| Crystal | Space group | System | Method | Result |
|---|---|---|---|---|
| BaEu2Hf4Ta2N9(0001) surface | P-3m1, trigonal | - | an ML model of the study of adsorption in HSE06+D4 (starting from r2SCAN+rVV10's structures) | adsorption energy of CO by HSE06+D4 -1.06 eV |
| Y4Pt9Ga27 | Fm-3m | (210) surface | ML-RPBE | adsorption energy of H by RPBE -0.18 eV |
| ZrTiO3(0001) surface | R-3m, rhombohedral | - | an ML model of the study of adsorption in HSE06+D4 (starting from r2SCAN's structures) | adsorption energy of HCOO by HSE06+D4 -2.95 eV |
| CaZr5Si2B3 | P4/mcc | (210) surface | an ML model of the study of adsorption in HSE06+D4 (starting from r2SCAN's structures) | adsorption energy of OH by HSE06+D4 -2.64 eV |
| Se4Ir5 | P-421m | (100) surface | ML-RPBE | adsorption energy of N by RPBE 0.67 eV |
| ordered GeTe0.5Se0.5(100) surface | C2/m, monoclinic | - | ML-RPBE | adsorption energy of C by RPBE 4.75 eV |
| RhVGe2(101) surface | Pmn21, orthorhombic | - | ML-RPBE | adsorption energy of O by RPBE -0.61 eV |
| Zn3TeS2(010) surface | Cc, monoclinic | - | ML-RPBE | adsorption energy of CH3 by RPBE 1.93 eV |
| SrIn2Ge2(0001) surface | P-3m1, trigonal | - | ML-RPBE | adsorption energy of H by RPBE 0.26 eV |
| Tb4HgO2(0001) surface | R-3m, rhombohedral | - | ML-RPBE | adsorption energy of N by RPBE -2.47 eV |
| Ta3C(112) surface | Pmmn, orthorhombic | - | ML-RPBE | adsorption energy of H by RPBE -1.15 eV |
| V4ZnAsN2(11-22) surface | P-6m2, hexagonal | - | ML-r2SCAN meta-GGA | adsorption energy of H by r2SCAN -0.72 eV |
| Cs3InSbAs(100) surface | Ima2, orthorhombic | - | ML-RPBE | adsorption energy of H by RPBE 0.22 eV |
| Ti4CO3(001) surface | P21/c, monoclinic | - | an ML model of the study of adsorption in HSE06+D4 (starting from r2SCAN's structures) | adsorption energy of H by HSE06+D4 -0.64 eV |
| CoIr2Sn2(100) surface | Pnma, orthorhombic | - | ML-RPBE | adsorption energy of S by RPBE -1.27 eV |
| ZrSiSb | P4/nmm | (100) surface | ML-RPBE | adsorption energy of CH3 by RPBE 0.25 eV |
| TiVO4(010) surface | P2/c, monoclinic | - | an ML model of the study of adsorption in HSE06+D4 (starting from r2SCAN's structures) | adsorption energy of OH by HSE06+D4 0.69 eV |
| Ti5VN4(10-110) surface | R-3m, rhombohedral | - | an ML model of the study of adsorption in HSE06 (starting from r2SCAN's structures) | adsorption energy of O by HSE06 -2.81 eV |
| PtS(21-31) surface | P-6m2, hexagonal | - | an ML model of the study of adsorption in HSE06+D4 (starting from r2SCAN's structures) | adsorption energy of S by HSE06+D4 -0.37 eV |
| TiWSi2(112) surface | I-4m2, tetragonal | - | ML-r2SCAN meta-GGA | adsorption energy of H by r2SCAN -0.68 eV |
| Pd2Sb3Te(001) surface | Amm2, orthorhombic | - | ML-BEEF-vdW, on RPBE's structures | adsorption energy of OH by BEEF-vdW 0.35 eV |
| ordered Cd0.75Hg0.25Se2(0001) surface | P3m1, trigonal | - | an ML model of the study of adsorption in HSE06 (starting from r2SCAN's structures) | adsorption energy of OH by HSE06 1.31 eV |
| Tb8MgCu2AgRh6(112) surface | P4/mmm, tetragonal | - | an ML model of the study of adsorption in HSE06 (starting from r2SCAN's structures) | adsorption energy of Cl by HSE06 -2.61 eV |
| Mg2Ag(0001) surface | P-3, trigonal | - | ML-RPBE | adsorption energy of CO by RPBE -0.23 eV |